ML-r²SCAN with hybrid band edges predicts that the GaN/a-Si0.8B0.2O0.76N0.76 interface (remark: a learned potential made the glass; this method failed a lab check) has an electron injection barrier of 3.3 eV.
ML-r²SCAN+rVV10 predicts that C9H11N3O2S (Cc) has an electron effective mass m* of 7 m0.
ML-r²SCAN with HSE06 band edges predicts that YRh5 on GaP(001) (remark: this method failed a lab check) has a Schottky barrier Φn of 1.1 eV.
ML-r2SCAN gives non-crystalline S74Si26 (remark: a learned potential made the glass) a static dielectric constant of 4.5.